Estimated by a model fitted to DFT

Task: estimate the ML-hybrid DFT (HSE06) result for In on Hf's site next to a vacancy of Hf in monoclinic HfO2 in P21/c.
Answer: binding energy (positive if they attract) (In_Hf(-1) + v_Hf(-2) → In_Hf–v_Hf(-3)) 0.08 eV